# A fitted model's guesses for materials that may not exist (not simulated directly)

We ran ML-DFT-r2SCAN on an AuZr gate electrode on a-SiO$_2$ (remark: a learned potential made the glass) and found that its unrelaxed work of separation is 1.39 J m⁻². When the In$_{0.3125}$Ga$_{0.6875}$As$_{0.4375}$P$_{0.5625}$/InAlP (31.25% In) heterojunction on GaAs(001) is calculated with ML-HSE06 + SOC (remark: this method failed a lab check), the valence band offset E$_v$(In$_{0.3125}$Ga$_{0.6875}$As$_{0.4375}$P$_{0.5625}$) − E$_v$(In$_{0.3125}$Al$_{0.6875}$P) is 0.59 eV.